Estimates for ideal, clean interfaces

{"compound": "P4/mmm CuAu(001) on Fm-3m HoS(100)", "method": "ML-r²SCAN+rVV10", "interfacial work of separation [J/m²]": 2.07}
{"compound": "YCu₅(10-10) with a TaNi₃(001) overlayer", "method": "ML-r²SCAN+rVV10", "interfacial work of separation [J/m²]": 3.89}
{"compound": "Rh(001)/MgO(001)", "method": "ML-r²SCAN+rVV10", "remark": "this method failed a lab check: a work of adhesion's change between two substrates", "interfacial work of separation [J/m²]": 1.18}
{"compound": "P21/m ZrTe3(10-1) on Fd-3m LaRu2(110)", "method": "ML-r²SCAN+rVV10", "interfacial work of separation [J/m²]": 2.45}